Within ML-RPBE, the orthorhombic Ir₂Cr₃O₁₂ (010) surface [Cmm2] is found to have an energy of hydrogen adsorption with the revised Perdew–Burke–Ernzerhof (RPBE) functional of -1.54 eV.
The (100) surface of Hf2AuAl2 [P4/mbm] was studied in ML-RPBE, where its RPBE-calculated adsorption energy E_ads for HCOO equals -3.12 eV.
the orthorhombic Re₂AuSi₃ (001) surface [Amm2] was studied in an ML model of the study of adsorption in HSE06 (starting from r2SCAN's structures), where its HSE06-calculated nitrogen adsorption energy ΔE_N equals 0.32 eV.
the orthorhombic ThNbB₂ (001) surface [Amm2] was studied in ML-RPBE, where its energy of nitrogen adsorption with the revised Perdew–Burke–Ernzerhof (RPBE) functional equals -2.03 eV.
Within an ML model of the study of adsorption in HSE06 (starting from r2SCAN's structures), the triclinic K₁₂BaY₁₃BiS₂₅ (001) surface [P1] is found to have a HSE06-calculated hydrogen adsorption energy ΔE_H of 0.43 eV.
Within an ML model of the study of adsorption in HSE06 (starting from r2SCAN+rVV10's structures), the orthorhombic NaGe₃P₃ (010) surface [Pmc2₁] is found to have a CO adsorption energy (HSE06) of -0.18 eV.
the cubic Mg₃N₂ (111) surface [Ia-3] was studied in an ML model of the study of adsorption in HSE06+D4 (starting from r2SCAN's structures), where its CH₃ adsorption energy (HSE06+D4) equals 0.37 eV.
Within an ML model of the study of adsorption in HSE06 (starting from r2SCAN's structures), the (01-12) surface of CrV3Se6 [R3] is found to have a HSE06-calculated chlorine adsorption energy ΔE_Cl of -0.39 eV.
Within an ML model of the study of adsorption in HSE06 (starting from r2SCAN's structures), the (001) surface of Ca3Ir2O7 [I4/mmm] is found to have a HSE06-calculated fluorine adsorption energy ΔE_F of 0.24 eV.
Within ML-r2SCAN, the orthorhombic PtMoC₂ (121) surface [Pnma] is found to have an E_ads of OOH (r2SCAN) of 2.75 eV.
Within an ML model of the study of adsorption in HSE06 (starting from r2SCAN+rVV10's structures), the tetragonal CaIrBi₂ (001) surface [P4/nmm] is found to have a CO adsorption energy (HSE06) of -0.53 eV.
the tetragonal SbAs₃Se₆ (101) surface [P4/mnc] was studied in an ML model of the study of adsorption in HSE06+D4 (starting from r2SCAN+rVV10's structures), where its ΔE_O* (HSE06+D4) equals 1.54 eV.
Within ML-r2SCAN, the (112) surface of Ni3Cu4Zn [P4mm] is found to have an E_ads of NH₃ (r2SCAN) of -0.96 eV.
the tetragonal Fe₂CoNi (001) surface [P4/mmm] was studied in an ML model of the study of adsorption in HSE06 (starting from r2SCAN's structures), where its HSE06-calculated hydrogen adsorption energy ΔE_H equals -0.59 eV.
Within ML-r2SCAN, the triclinic MgCdS₂ (100) surface [P1] is found to have a hydrogen adsorption energy calculated with the r²SCAN functional of 1.46 eV.
the monoclinic Pt₂Zn (001) surface [C2/m] was studied in ML-RPBE, where its energy of oxygen adsorption with the revised Perdew–Burke–Ernzerhof (RPBE) functional equals 1.63 eV.